Surrogate-model predictions

ML-r2SCAN+rVV10 run on I4mm BaSrTi2O6(100) [perovskite (110)] on Pm-3m RbCaF3(110) finished: work of separation = 1.23 J/m²
ML-r2SCAN+rVV10 run on chalcopyrite MgGeAs2 (001) on a hexagonal YCuO2 (11-20) substrate finished: work of separation = 1.62 J/m²
ML-r2SCAN+rVV10 run on orthorhombic HfTe5 (010) on a tetragonal FePt (101) substrate finished: work of separation = 0.99 J/m²
ML-r2SCAN+rVV10 run on P63/mmc Tm(10-10) on P42/mnm MoO2(101) finished: work of separation = 4.39 J/m²
ML-r2SCAN+rVV10 run on tetragonal CuGaS2 (110) on a γ-Sr2GeSe4 (010) substrate finished: work of separation = 0.66 J/m²
ML-r2SCAN+rVV10 run on Pm-3m LaMg(111) on F-43m GaP(110) (remark: this method failed a lab check: work of separation) finished: work of separation = 1.92 J/m²
ML-r2SCAN+rVV10 run on c-BN (110) on a tetragonal PtS (101) substrate finished: work of separation = 0.7 J/m²
ML-r2SCAN+rVV10 run on hexagonal Hf3Al3C5 (0001) on a cubic RbAu (110) substrate (remark: this method failed a lab check: work of separation) finished: work of separation = 1.52 J/m²
ML-r2SCAN+rVV10 run on cubic Ir (110) on a cubic AlP (100) substrate (remark: this method failed a lab check: work of separation) finished: work of separation = 4.13 J/m²
ML-r2SCAN+rVV10 run on P4/mmm CoPt(001) on Cmcm Ta3N5(110) (remark: this method failed a lab check: work of separation) finished: work of separation = 2.53 J/m²
ML-r2SCAN+rVV10 run on trigonal Sb2Te (0001) on a B2 HoRh (111) substrate finished: work of separation = 2.24 J/m²
ML-r2SCAN+rVV10 run on rhombohedral AlF3 (01-12) on a monoclinic ScNbO4 (010) substrate finished: work of separation = 1.13 J/m²